Learned estimates of DFT results (not first-principles results)

We ran ML-r2SCAN with HSE06 band edges on an Y3Si5/GaN(10-10) stack (remark: this method failed a lab check) and found that its Schottky barrier Φn is 0.70 eV.
We ran ML-r2SCAN with HSE06 band edges on a Mo8P5/c-BN(001) stack (remark: this method failed a lab check) and found that its Schottky barrier Φn is 3.27 eV.
We ran ML-r2SCAN with HSE06 band edges on a ScCu/Si(100) stack, with Al segregated at the interface (remark: this method failed a lab check) and found that its Schottky barrier Φn is 0.19 eV.
When ScZn12 on diamond(001) is calculated with ML-r2SCAN with HSE06 band edges (remark: this method failed a lab check), the Schottky barrier Φn is 4.55 eV.
We ran ML-r2SCAN with HSE06 band edges on a NbC/ZnO(000-1) stack (remark: this method failed a lab check) and found that its Schottky barrier Φn is 0.08 eV.
We ran ML-r2SCAN with HSE06 band edges on a NbGe2/ZnO(000-1) stack (remark: this method failed a lab check) and found that its Schottky barrier Φn is 0.21 eV.
When Ti3AlC2 on GaSb(110) is calculated with ML-r2SCAN with HSE06 band edges (remark: this method failed a lab check), the Schottky barrier Φn is 0.29 eV.
When a NbAu2/AlGaAs2(001) stack is calculated with ML-r2SCAN with HSE06 band edges (remark: this method failed a lab check), the Schottky barrier Φn is 0.98 eV.
We ran ML-r2SCAN with HSE06 band edges on a TiPt8/β-Ga2O3(001) stack (remark: this method failed a lab check) and found that its Schottky barrier Φn is 0.66 eV.
We ran ML-r2SCAN with HSE06 band edges on IrSn on ZnO(000-1) (remark: this method failed a lab check) and found that its Schottky barrier Φn is 0.32 eV.
We ran ML-r2SCAN with HSE06 band edges on Hf on c-BN(110) (remark: this method failed a lab check) and found that its Schottky barrier Φn is 3.45 eV.
We ran ML-r2SCAN with HSE06 band edges on TiCu on ZnSe(001) (remark: this method failed a lab check) and found that its Schottky barrier Φn is 0.94 eV.
We ran ML-r2SCAN with HSE06 band edges on a PtTe/6H-SiC(0001) stack (remark: this method failed a lab check) and found that its Schottky barrier Φn is 0.96 eV.
We ran ML-r2SCAN with HSE06 band edges on a BaGe/InAlP2(110) stack (remark: this method failed a lab check) and found that its Schottky barrier Φn is 0.93 eV.
When a Co2Si/Si(100) stack, with Te segregated at the interface is calculated with ML-r2SCAN with HSE06 band edges (remark: this method failed a lab check), the Schottky barrier Φn is 0.41 eV.
We ran ML-r2SCAN with HSE06 band edges on a ReSi/Cd2SeTe(110) stack (remark: this method failed a lab check) and found that its Schottky barrier Φn is -0.09 eV.